Calculated results with some random noise added

We ran approximate HSE06 on the vacancy-tungsten pair (V_Hf–W_Hf) in monoclinic HfO2 (space group P21/c) (remark: the host may rearrange around W_Hf–v_Hf(+1); W_Hf–v_Hf can rearrange into a lower defect) and found that its (1+/2−) thermodynamic transition level above the valence band edge is 1.3 eV.

When the oxygen-aluminum pair (O_i–Al_Si) in 4H-SiC is calculated with approximate HSE06, the (1+/0) thermodynamic transition level above the valence band edge is 0 eV.

We ran approximate HSE06 on the strontium-niobium pair (Sr_Zr–Nb_Zr) in baddeleyite (ZrO2) (remark: the host may rearrange around Nb_Zr–Sr_Zr(+1)) and found that its (1+/1−) thermodynamic transition level above the valence band edge is 0.94 eV.

We ran approximate HSE06 on the gallium-sulfur pair (Ga_i–S_O) in monoclinic Ga2O3 (remark: S_O–Ga_i(+3) may not be converged) and found that its (3+/1+) thermodynamic transition level above the valence band edge is 3.45 eV.

We ran approximate HSE06 on a vacancy of Ga next to interstitial H in zinc-blende GaP (space group F-43m) and found that its (1−/2−) thermodynamic transition level above the valence band edge is 0.71 eV.

When the silicon-silicon pair (Si_B–Si_B) in hexagonal BN is calculated with approximate HSE06, the (1+/0) thermodynamic transition level above the valence band edge is 2.61 eV.